Surrogate-model predictions

Compound, Method, Remark, Result
Fm-3m Pt(110) on Fd-3m HfW2(110), ML-estimated r2SCAN+rVV10, -, work of separation per unit area 7.21 J/m2
Pt (111) [Fm-3m] deposited on CsPbF3 (100) [Pm-3m], ML-estimated r2SCAN+rVV10, this method failed a lab check: work of separation, work of separation per unit area 0.74 J/m2
W (111) [Pm-3n] deposited on SrF2 (111) [Fm-3m], ML-estimated r2SCAN+rVV10, this method failed a lab check: work of separation, work of separation per unit area 1.47 J/m2
Ag2F (10-10) [P-3m1] deposited on W (111) [Im-3m], ML-estimated r2SCAN+rVV10, -, work of separation per unit area 2.96 J/m2
CaAgP (0001) [P-62m] deposited on CdS (10-10) [P63mc], ML-estimated r2SCAN+rVV10, -, work of separation per unit area 1.02 J/m2
P42/mnm TaO2(100) on Fm-3m Mg2Sn(111), ML-estimated r2SCAN+rVV10, this method failed a lab check: work of separation, work of separation per unit area 1.01 J/m2
Pnma CaZrO3(001) on P42/mnm Bi2MgO6(110), ML-estimated r2SCAN+rVV10, -, work of separation per unit area 1.64 J/m2
Pm-3m ScPt(111) on P63/mmc Ho(0001), ML-estimated r2SCAN+rVV10, -, work of separation per unit area 3.31 J/m2
Cu2CdGeTe4 (001) [I-42m] deposited on Cs2GeF6 (110) [Fm-3m], ML-estimated r2SCAN+rVV10, -, work of separation per unit area 0.19 J/m2
As2Te3 (201) [C2/m] deposited on K2PtS2 (011) [Immm], ML-estimated r2SCAN+rVV10, -, work of separation per unit area 0.27 J/m2
P-43m Cu3VSe4(110) on Fm-3m CaS(100), ML-estimated r2SCAN+rVV10, -, work of separation per unit area 0.67 J/m2
anatase-structured TiO2 (101) covered by Bi (0001), ML-estimated r2SCAN+rVV10, this method failed a lab check: a work of adhesion's change between two substrates, interface separation energy 0.32 J/m2